Estimates, from a fitted model

Each compound, then its ML-estimated static relative permittivity
CoBiAsO5 | 13
LiNa$_2$V$_3$H$_2$O$_{10}$ (space group P$\bar{1}$) | 8
CaTaO$_2$P | 36
TlOF | 17
Te$_{0.95}$Se$_{0.05}$ | 43
Rb$_{0.2}$NaAg$_{0.8}$MoO$_4$ | 7.9
AsH5 | 4.4
CuTeMoSe$_6$ | 16